Estimates, from a fitted model

Columns: ML-estimated band-gap energy [eV]; ML-estimated Knoop hardness [GPa]
MgAg2GeSe4 1.85, 1.83
Mn1 Ni1 S1 Se6 Ta2 0.61, 2.73
Mn3 S4 1.49, 2.60
Cs3PW0.75Te2.25O13 3.33, 4.06
Er3AlS6 2.98, 4.27
Fe1 O6 P1 Sn1 [P42nm] 2.63, 9.1
GeS0.9Se0.1 1.55, 1.49
Al1 Se3 1.73, 1.14
Ag3 Er2 K1 Te5 1.26, 1.29
BaRu0.69Sc0.31O3 0.75, 8.4
Be2 Bi5 O11 Y1 3.05, 4.87
Al1 In6 Pr1 Se12 1.71, 2.29
Bi4F3BrO4 3.21, 1.92
Mn7.6Ni0.4Cl3O10 1.87, 5.6
Mg2HgO0.8Se2.2 2.02, 1.79
Cs1 La1 O4 Ti1 4.39, 4.67
In2.085Se0.03S2.97 2.12, 2.32
H1 S1 3.57, 0.64
Hf0.87Ti1.13O4 3.50, 9.3
S0.23Se0.77 1.95, 0.64
KCu2BiS4 1.22, 1.52
Cs1 Ga5 Te12 Zn4 1.72, 2.12
Ca7 Ge5 S15 2.93, 2.91
Bi4 Ge1 In4 S17 Zn4 1.93, 2.08